# Estimates from a network trained on simulations for real and hypothetical materials

[an ML model of the study of a defect (r2SCAN+rVV10, against HSE06's band edges)] ZnCd2Te3 (Cc), Br on Te's site (remark: further charges may be stable): energy of formation of the defect with the Fermi energy at the gap centre, in the growth limit that favours it = 0.4 eV